ML-r²SCAN gives the MgFe₄P₂(211) surface (space group Pnnm, no. 58) an E_surf of 1.58 J/m2. ML-HSE06 gives Y₃IrTe₂ (space group Immm, no. 71) an estimated energy band gap of 0.00 eV. ML-RPBE predicts that the Ho₃Ti₂Co₉Sb₃Ir₃(001) surface (space group Pmma, no. 51) has a DFT (RPBE) adsorption energy for N* of -0.25 eV. ML-DD-RSH-CAM predicts that interstitial H in K3BAs2 (space group C2/c) (remark: further charges may be stable) has a (+/0) defect level above the top of the valence band of 1.07 eV. ML-r2SCAN+rVV10 with HSE06 band edges gives interstitial H in Cs2SiSe3 (space group C2/m) (in the growth that favours it most) (remark: further charges may be stable) a formation energy ΔEf with the Fermi level at the center of the bandgap of 1.58 eV. ML-r²SCAN predicts that amorphous As91Al9 oxide (remark: a learned potential made the glass) has an estimated Eg including tail states of 3.29 eV. ML-r²SCAN predicts that Ti alloyed with O (T = 600 K) has a Gibbs energy of GB segregation of -0.09 eV. ML-r2SCAN+rVV10 gives BaMgP₃O₁₀ (space group P6̄m2, no. 187) an estimated energy band gap of 0.00 eV. ML-r²SCAN predicts that PdBi₂ deposited on O-terminated diamond (110) has an interface energy per unit area of 1.58 J/m2. ML-r²SCAN gives an amorphous SiO₂–HfO₂ dielectric stack incorporating a layer of Lu–Ca–O with cation fractions of 75% Lu and 25% Ca (remark: a learned potential made the glass; this method failed a lab check; the HfO2 is largely crystalline) a ΔVT of -0.420 V. ML-r2SCAN+rVV10 gives palladium disulfide (space group C2/c, no. 15) a hole effective mass of 0.85 m_0. ML-r2SCAN+rVV10 predicts that the Cs₂Te₃(011) surface (space group Pnma, no. 62) has an ionization potential (IP) of 3.68 eV. ML-PBEsol gives Zr3Si3Bi4 (space group I-43d) a shear modulus G of 44.9 GPa. ML-r2SCAN+rVV10 gives Be₄P₂S (space group R3̄m, no. 166) an enthalpy of formation of -0.44 eV/atom. ML-r²SCAN predicts that a neutral La vacancy in LaPd2In2 (space group P4/nmm) (La-rich) has a formation energy E_f of 3.77 eV. ML-r²SCAN predicts that amorphous Fe₆₉Ni₁₁B₂₀ (remark: a learned potential made the glass) has a ΔEf of 0.02 eV/atom.